Surrogate-model predictions

At the ML-HSE06 level, Mn on the Al sublattice and W on the La sublattice on neighbouring sites in rhombohedral perovskite LaAlO3 (remark: shallow levels aren't counted) shows a +4/+3 ionization level above the VBM of 1.22 eV. According to estimated HSE06, the first-neighbour pair formed by P substituting for Hf and one P atom in place of a host O atom in monoclinic HfO2 (remark: shallow levels aren't counted) has a transition level for -2/-4 relative to the VBM of 5.41 eV. According to ML-predicted HSE06, the Y_Ga-F_i pair in wurtzite GaN [P63mc] (remark: shallow levels aren't counted) has a position of the 0/-1 level above the VBM of 0.63 eV. At the ML-HSE06 level, Zn occupying one Si site and substitutional Al on the Si site on neighbouring sites in diamond cubic Si [Fd-3m] (remark: shallow levels aren't counted) shows a 0/-1 level, VBM-referenced of 0.28 eV. At the ML-estimated HSE06 level, the nearest-neighbour pair of substitutional Hf on the Al site and a single As atom replacing N in wurtzite AlN [P63mc] (remark: shallow levels aren't counted) shows a 0/-1 ionization level above the VBM of 5.12 eV. At the surrogate HSE06 level, Lu on the Ge sublattice next to an extra Cl atom between lattice sites in rutile GeO2 (remark: shallow levels aren't counted) shows a location of ε(+2/+1) above the valence band edge of 0.27 eV. According to ML-estimated HSE06, B on Si's site next to Na on Si's site in quartz (SiO2) [P3221] (remark: shallow levels aren't counted) has a E(+1/0) − E_VBM of 1.38 eV. According to ML-HSE06, the Hf_Ga-N_As complex in zinc-blende GaAs (remark: shallow levels aren't counted) has a E(0/-1) − E_VBM of 1.22 eV.